To the reader: each result here is what a machine-learned model estimates the named functional would give, not a calculation or measurement. Some random noise has been added.

Based on estimated r²SCAN+rVV10, the relaxed separation work for V (110)/PbF2 (111) with Al impurities at 4.4e14 cm⁻² between film and substrate (remark: this method failed a lab check: a work of adhesion's change between two substrates) is estimated at 1.81 J/m².
This section concerns the Ir (111)-on-TiN (110) interface carrying C at 0.15 monolayer coverage (remark: this method has passed no lab check, and failed one on pairs that react), whose work of separation (relaxed, with the impurity staying on whichever surface gives the lower energy) in estimated r²SCAN+rVV10 is about 3.4 J/m².
In estimated r2SCAN meta-GGA, the relaxed work of separation associated with an interface holding 7.8 Si atoms per square nanometre between Ta (110) and Ti2N (111) (remark: not checked against measurements) is about 2.4 J/m².
Estimated r2SCAN meta-GGA predicts the film-substrate work of separation (including relaxation, with the impurity remaining on the surface where it is more stable) for the In (101)/ScB2 (10-11) junction incorporating S at an areal density of 2.4 nm^-2 (remark: not checked against measurements) to be 1.0 J/m².
Turning to the interface between K (110) and YB6 (111) containing N impurities at 6.9e14 cm⁻² (remark: this method has passed no lab check, and failed one on pairs that react), the estimated r²SCAN+rVV10 separation energy per unit area (after relaxation, impurity kept on the side that minimizes the energy) amounts to about 1.7 J/m².
The predicted interfacial work of separation for the Pt (001)-on-SrHfO3 (001) interface carrying 10.6 C atoms per square nanometre (remark: this method failed a lab check: a work of adhesion's change between two substrates), using estimated r²SCAN+rVV10, is 1.8 J/m².
The estimated r2SCAN meta-GGA functional places the interfacial work of separation (both surfaces relaxed, impurity retained by the one that binds it more strongly) for the Co (0001)/α-cristobalite-structured SiO2 (101) boundary decorated with a sheet density of 1.1e15 B atoms per cm² (remark: not checked against measurements) at 0.44 J/m².
For Cu (001) deposited over 6.0e14 O atoms per square centimetre on HfSiO4 (101) (remark: this method failed a lab check: a work of adhesion's change between two substrates), the work of separation (relaxed separated slabs minus the joined interface, per unit area, with the impurity on its preferred side) expected from estimated r²SCAN+rVV10 is 1.09 J/m².
Estimated r²SCAN+rVV10 predicts the film-substrate work of separation (including relaxation, with the impurity remaining on the surface where it is more stable) for a layer of Zr (0001) on a substrate of TiSi (110) with a sheet density of 8.8e14 O atoms per cm² sandwiched between them (remark: this method has passed no lab check, and failed one on pairs that react) to be 1.53 J/m².
The estimated r2SCAN meta-GGA functional places the work of separation (relaxed separated slabs minus the joined interface, per unit area, with the impurity on its preferred side) for Au (111) in contact with Co-ended CoSi (111) across an interface containing 5.0 C atoms per square nanometre (remark: not checked against measurements) at about 1.4 J/m².
For the separation energy per unit area (after relaxation, impurity kept on the side that minimizes the energy) for Ir (111) on O-ended PtCoO2 (0001) with 0.57 ML of Cl between them (remark: this method has passed no lab check, and failed one on pairs that react), the estimated r²SCAN+rVV10 value is 0.3 J/m².
System: the Sn (100)/β-gallia-structured Al2O3 (100) junction incorporating an amount of O equivalent to 1/3 ML (remark: this method failed a lab check: a work of adhesion's change between two substrates); functional: estimated r²SCAN+rVV10; relaxed separation energy per unit area: 0.6 J/m².
Based on estimated r²SCAN+rVV10, the work of separation (relaxed separated slabs minus the joined interface, per unit area, with the impurity on its preferred side) for an interface holding an amount of S equivalent to 1/2 ML between NiAl (110) and NbN (001) (remark: this method has passed no lab check, and failed one on pairs that react) is estimated at about 1.8 J/m².
For MoB (110) coated with NiAl (110), with a sheet density of 7.2e14 O atoms per cm² at the boundary (remark: not checked against measurements), the work of separation (relaxed separated slabs minus the joined interface, per unit area, with the impurity on its preferred side) expected from estimated r2SCAN meta-GGA is about 1.37 J/m².
This section concerns Ir (111) in contact with Na2O (111) across an interface containing 11.5 O atoms per square nanometre (remark: this method failed a lab check: a work of adhesion's change between two substrates), whose relaxed work of separation (cost per unit area of detaching the film, with the impurity on the more favourable face) in estimated r²SCAN+rVV10 is 0.7 J/m².
With the estimated r²SCAN+rVV10 functional, the interfacial work of separation (both surfaces relaxed, impurity retained by the one that binds it more strongly) for the Rh (001)/LaPO4 (010) interface after the addition of 1.3e15 atoms/cm² of C (remark: this method failed a lab check: a work of adhesion's change between two substrates) works out to 0.6 J/m².
